Machine-learning estimates for real and hypothetical materials (not calculations)

When the (310) surface of Rb2LiAmBr6 (Fm-3m) is calculated with ML-r²SCAN+rVV10, the surface energy is 0.27 J/m2.
When v$_\text{Cu}$ (q = 0) in Pb$_{2}$In$_{3}$Cu$_{3}$Pt$_{2}$Hf$_{5}$ (Cm) (Cu-rich) is calculated with ML-r²SCAN+rVV10, the formation energy is 2.04 eV.
We ran ML-DFT (r2SCAN) on the ZrNa$_{2}$O$_{3}$(13-3) surface (C2/c) and found that its ionization potential is 5.04 eV.
When the HfN/diamond(001) metal-semiconductor junction is calculated with ML-r²SCAN with HSE06 band edges (remark: this method failed a lab check), the electron barrier is 4.56 eV.
When the ZrCu$_{5}$/AlAs(001) metal-semiconductor junction is calculated with ML-DFT (r2SCAN), the interface energy is 0.68 J/m².
When SbZr (P2$_{1}$/c) is calculated with ML-r²SCAN+rVV10, the bulk modulus is 102 GPa.
We ran ML-r²SCAN+rVV10 on P63mc MgTe(10-10) on Fm-3m SrSe(100) (remark: this method failed a lab check) and found that its work of separation is 0.49 J/m².
When F-43m SiGe(110) on F-43m SiC(111)B, fit 3 is calculated with ML-r²SCAN+rVV10 with HSE06 band edges, the valence offset (film less substrate) is 1.63 eV.
We ran ML-r²SCAN+rVV10 with HSE06 band edges on Pb(111) bonded to SiO$_{2}$(001) (α-cristobalite type) and found that its electron barrier is 3.27 eV.
We ran ML-hybrid DFT (HSE06) on SbYSe$_{3}$ (Cmc2$_{1}$) and found that its predicted band gap is 1.35 eV.
When bilayer ZrBr2 is calculated with ML-r²SCAN+rVV10 (remark: this method failed a lab check), the work of separation is 0.250 J/m².
When BaHBr(101) grown on rhombohedral BaTiO$_{3}$(11-20) is calculated with ML-r²SCAN+rVV10 (remark: this method failed a lab check), the work of separation is 1.03 J/m².
We ran ML-r²SCAN with HSE06 band edges on the HfGa$_{3}$/Ge(111) metal-semiconductor junction (remark: this method failed a lab check) and found that its electron barrier is 0.56 eV.
We ran ML-r²SCAN+rVV10 on melt-quenched amorphous C:H (92 at.% C and 8 at.% H, ρ = 2.819 g/cm³) (remark: a learned potential made the glass) and found that its Young's modulus is 561 GPa.
When the Ge–Sc antisite pair in Sc$_{2}$Ge$_{2}$O$_{7}$ (C2/m) (charge: 0) is calculated with ML-DFT (r2SCAN), the energy to exchange two nearby atoms is 2.15 eV.
We ran an ML model of a dielectric-dependent hybrid with spin–orbit coupling on the junction between Ba$_{0.5}$Ca$_{0.5}$TiO$_{3}$ and SrHfO$_{3}$ grown on Ba$_{0.5}$Pb$_{0.5}$TiO$_{3}$(001) (remark: this method failed a lab check) and found that its hole barrier from the first layer into the second is 0.75 eV.